Surrogate-model predictions

With ML-r2SCAN+rVV10, we obtain for P4/mbm V3B2(201) on Fm-3m K2Te(110) (remark: this method failed a lab check: work of separation) a work of separation of 0.95 J/m².

With ML-r2SCAN+rVV10, we obtain for TiC (100) [Fm-3m]/RbGeI3 (100) [Pm-3m] (remark: this method failed a lab check: work of separation) a work of separation of 0.45 J/m².